Machine-learning estimates, not calculations

An Ag_In-Sc_In pair in cubic InP [F-43m] was studied in estimated DFT-HSE06 (remark: shallow levels aren't counted), where its transition level above valence band (0/-1) equals 0.25 eV.
A N_O-P_O pair in monoclinic ZrO2 was studied in ML-DFT-HSE06 (remark: shallow levels aren't counted), where its transition level above valence band (+1/0) equals 3.07 eV.
Within ML-estimated DFT-HSE06, a Fe_La-Zr_La pair in A-type La2O3 (remark: shallow levels aren't counted) is found to have a transition level above valence band (+3/+2) of 0.28 eV.
Within ML-predicted DFT-HSE06, a C_i-Co_i pair in monoclinic HfO2 [P2_1/c] (remark: shallow levels aren't counted) is found to have a transition level above valence band (+5/+3) of 2.52 eV.